Estimated by a model fitted to DFT

Hf₃Si₂ (100) [P4/mbm]/GeS (001) [Pnma] junction
functional: surrogate r²SCAN+rVV10
remark: this method failed a lab check: work of separation
work of separation: 2.71 J/m²

Pnnm OsP2(010) on P2/c Lu2WO6(001)
functional: surrogate r²SCAN+rVV10
work of separation: 1.32 J/m²

YGe (001) [Cmcm]/MgO₂H₂ (0001) [P-3m1] junction
functional: surrogate r²SCAN+rVV10
remark: this method failed a lab check: work of separation
work of separation: 0.83 J/m²

Pm-3m TiRu(111) on Im-3m K(110)
functional: surrogate r²SCAN+rVV10
work of separation: 1.21 J/m²

Ir (001) coating on O-terminated PtCoO₂ (0001) (delafossite structure)
functional: surrogate r²SCAN+rVV10
remark: this method has passed no lab check, and failed one on pairs that react
work of separation: 2.85 J/m²

P21/c MoO2(100) on I4/mmm RbAgO(110)
functional: surrogate r²SCAN+rVV10
remark: this method failed a lab check: work of separation
work of separation: 1.13 J/m²

MoC (10-10) [P-6m2]/AlInAs₂ (112) [P-4m2] [zincblende (110)] junction
functional: surrogate r²SCAN+rVV10
remark: this method failed a lab check: work of separation
work of separation: 1.77 J/m²

Rh(001) on WSi2(101) (molybdenum disilicide structure)
functional: surrogate r²SCAN+rVV10
remark: this method has passed no lab check, and failed one on pairs that react
work of separation: 5.03 J/m²

SrN₂O₆ (100) [Pa-3]/LaAlO₃ (01-12) [R-3c] junction
functional: surrogate r²SCAN+rVV10
work of separation: 1.09 J/m²

Tl(0001) on TaN(10−11) (ε-TaN structure)
functional: surrogate r²SCAN+rVV10
remark: this method has passed no lab check, and failed one on pairs that react
work of separation: 1.39 J/m²

Li₂O (111) [Fm-3m]/ZnS (10-10) [P6₃mc] [4H polytype] junction
functional: surrogate r²SCAN+rVV10
work of separation: 0.51 J/m²

ZnFe₂O₄ (100) [Fd-3m]/BaCu₂O₂ (001) [I4₁/amd] junction
functional: surrogate r²SCAN+rVV10
work of separation: 1.98 J/m²

Mo₃Si (100) [Pm-3n]/Ta₃Al₂C (100) [P4₁32] junction
functional: surrogate r²SCAN+rVV10
work of separation: 5.04 J/m²

P4/mmm PdHg(101) on Pmn21 Cu2HgSiS4(010)
functional: surrogate r²SCAN+rVV10
remark: this method failed a lab check: work of separation
work of separation: 0.82 J/m²

I4/mmm Ba2ZrS4(001) on R-3m NaYS2(10-14)
functional: surrogate r²SCAN+rVV10
work of separation: 0.57 J/m²

Pd₂Ge (11-21) [P-62m]/CaPdF₆ (01-12) [R-3] junction
functional: surrogate r²SCAN+rVV10
remark: this method failed a lab check: work of separation
work of separation: 1.09 J/m²

Pt (001) coating on Ga₂O₃ (100) (β-gallia structure)
functional: surrogate r²SCAN+rVV10
remark: this method failed a lab check: a work of adhesion's change between two substrates
work of separation: 0.93 J/m²

Pb (100) [Fm-3m]/Cs₂HgO₂ (101) [I4/mmm] junction
functional: surrogate r²SCAN+rVV10
remark: this method failed a lab check: work of separation
work of separation: 0.4 J/m²

P63/mmc Ru(10-11) on P42/n Nb3Si(100)
functional: surrogate r²SCAN+rVV10
work of separation: 5.13 J/m²

Pd₂Ge (10-10) [P-62m]/Si (100) [Fd-3m] junction
functional: surrogate r²SCAN+rVV10
remark: this method failed a lab check: work of separation
work of separation: 2.52 J/m²

I4/mcm Co2B(110) on I41md TaP(103)
functional: surrogate r²SCAN+rVV10
work of separation: 3.82 J/m²

NdZn (110) [Pm-3m]/BaCeO₃ (001) [Pnma] junction
functional: surrogate r²SCAN+rVV10
remark: this method failed a lab check: work of separation
work of separation: 1.93 J/m²

Fm-3m CeO2(111) on Fm-3m Mg2Ge(111)
functional: surrogate r²SCAN+rVV10
work of separation: 1.22 J/m²

B (11-20) [R-3m]/Pr₂O₂Te (101) [I4/mmm] junction
functional: surrogate r²SCAN+rVV10
work of separation: 1.44 J/m²

Cr (100) [Im-3m]/ZrMo₂ (110) [Fd-3m] junction
functional: surrogate r²SCAN+rVV10
work of separation: 3.86 J/m²

ZnSe (110) [F-43m]/NdPdBi (110) [F-43m] junction
functional: surrogate r²SCAN+rVV10
work of separation: 0.88 J/m²

Pb (111) coating on Sr-terminated SrHfO₃ (101) (orthorhombic perovskite structure)
functional: surrogate r²SCAN+rVV10
remark: this method failed a lab check: a work of adhesion's change between two substrates
work of separation: 0.54 J/m²

PrOBr (001) [P4/nmm]/PrBr₃ (10-11) [P6₃/m] junction
functional: surrogate r²SCAN+rVV10
work of separation: 0.27 J/m²

In (110) [I4/mmm]/Zr₃GeO₈ (001) [I-42m] junction
functional: surrogate r²SCAN+rVV10
remark: this method failed a lab check: work of separation
work of separation: 0.56 J/m²

F-43m CdS(110) on Ima2 Ba2In2O5(100)
functional: surrogate r²SCAN+rVV10
work of separation: 1.76 J/m²

RbHoS₂ (10-14) [R-3m]/SnTe (111) [Fm-3m] junction
functional: surrogate r²SCAN+rVV10
work of separation: 0.45 J/m²

Fm-3m Ag(111) on I-42d CuBS2(110)
functional: surrogate r²SCAN+rVV10
remark: this method failed a lab check: work of separation
work of separation: 0.67 J/m²